formula	functional	remark	average coordination number Z
melt-quenched amorphous S61Ge11Zn28	ML-r2SCAN+rVV10	a learned potential made the glass	3.4
melt-quenched amorphous Si62Te38 (ρ = 2.311 g/cm³)	ML-r2SCAN+rVV10	a learned potential made the glass; the potential biases the coordination	3.2
melt-quenched amorphous Ge32Sb8S16Te44	ML-r2SCAN+rVV10	a learned potential made the glass	2.7
melt-quenched amorphous W81Si7O12 (ρ = 3.186 g/cm³)	ML-r2SCAN+rVV10	a learned potential made the glass; the potential biases the coordination	7.6